Crystal	Symmetry	Case	Theory	Formation energy [eV]
Bi3OS3	P63/m	neutral Bi vacancy defect, Bi-rich	ML-r2SCAN+rVV10	-0.49
ScLaCa2	P4mm	neutral La vacancy defect, La-rich	ML-r2SCAN	1.34
Sc2MgS4	C2/m	neutral S vacancy defect, S-rich	ML-r2SCAN	4.18
CdZnSe2	I-42d	neutral Se vacancy defect, Se-rich	ML-r2SCAN	3.17
Zr2FeMnO5N	P-1	neutral O vacancy defect, O-rich	ML-r2SCAN+U	5.38
Ag2RbSbS4	P3221	neutral S vacancy defect, S-rich	ML-r2SCAN+rVV10	0.82
Ga3Sc	Pm-3m	neutral Ga vacancy defect, Ga-rich	ML-r2SCAN	0.49
LaCo2Ni	R3m	neutral Co vacancy, Co-rich	ML-r2SCAN	0.85
AgAl3As2Se2	P-4m2	neutral Se vacancy, Se-rich	ML-r2SCAN	2.72
Ga3CuPr2	P6/mmm	neutral Cu vacancy defect, Cu-rich	ML-r2SCAN	0.90
MgTeO4	P2/c	neutral Mg vacancy defect, Mg-rich	ML-r2SCAN	10.73
CdH2Se2O8	P21/c	neutral O vacancy defect, O-rich	ML-r2SCAN	0.87
SrLa2ZnS5	I4/mcm	neutral Sr vacancy, Sr-rich	ML-r2SCAN	6.81
ScBiTl2S4	P2/m	neutral Tl vacancy defect, Tl-rich	ML-r2SCAN	0.98
Mo2Y2O7	P1	neutral O vacancy defect, O-rich	ML-r2SCAN	4.85
BaSiSeS2	Pnma	neutral S vacancy defect, S-rich	ML-r2SCAN+rVV10	2.61
ZnSc4HfAs6O24	C2	neutral O vacancy defect, O-rich	ML-r2SCAN	2.12
Be9Zn2CdSe8S4	P-1	neutral Zn vacancy, Zn-rich	ML-r2SCAN	3.47
Pb3ZrTi2O9	Pmm2	neutral O vacancy, O-rich	ML-r2SCAN	5.21
LaAl5Fe3P3Pt3	P4mm	neutral Al vacancy defect, Al-rich	ML-r2SCAN	1.97
Ni4WNb3	Pmmm	neutral Ni vacancy defect, Ni-rich	ML-r2SCAN	2.26
MgSn5O11	P21/c	neutral O vacancy, O-rich	ML-r2SCAN	4.28
CoCsO2	P21/c	neutral O vacancy defect, O-rich	ML-r2SCAN+U	2.80
AlCaSr	C2/m	neutral Al vacancy defect, Al-rich	ML-r2SCAN	1.09